Estimates, from a fitted model

For each compound: ML-estimated fundamental band gap [electronvolts]; ML-estimated relative permittivity; ML-estimated volume per atom [Å³/atom]; ML-estimated high-frequency dielectric constant
Cs3Bi0.83Sb1.17Br9 = 2.4 13.6 38.5 4.4
Ga0.8As0.2Cu3O4 = 1.8 10.8 11.38 5.7
Ga1.86Sb0.14Se0.3 = 0.9 22.9 21.8 15
CaSbNO2 = 2.8 12.6 15.56 4.5
K2.25Cs0.75NaCr2O8 = 2.8 7.3 17.00 3.0
Cl5CsPt2 = 2.2 5.3 27.2 3.9
NbO0.89Cl0.1Br0.9 = 1.2 10.1 19.42 6.3
GeS0.5Te0.5 = 0.9 22.5 24.0 15
K2Zn3Te4 (potassium zinc telluride) = 2.5 10.7 31.1 6.0
In2SnSe (indium tin selenide) = 0.25 19.7 31.6 14
CuHgSe0.06S0.94Cl = 1.9 12.5 22.2 5.5
SmPrAl2O6 (samarium praseodymium aluminum oxide) = 5.9 21.0 10.75 4.1
Tb3TeAsS5 = 1.6 19.3 23.5 8
LaIn2GaP4 (lanthanum indium gallium phosphide) = 1.3 17.7 23.7 11
C6Se2SF3 = 2.5 4.46 16.05 3.7
Ga0.22In0.78P (P63mc) = 1.7 12.2 24.2 9
RbZnCl3 = 6.2 6.7 28.2 2.6
NaLa1.88Tm0.12SbO6 = 4.2 18.1 13.80 3.8
GeP2S6 = 2.8 8.1 24.5 5.2
Si0.9Ge0.1C = 2.9 9.8 10.53 6.6
BaAg2SiSe4 = 1.8 11.7 25.8 6.4
AsOsSe = 1.0 22.5 17.49 16
Cd3Te2I2 = 2.4 10.2 35.3 5.8
KH3Ir2Se3 (P21/c) = 1.3 9.4 18.38 6.7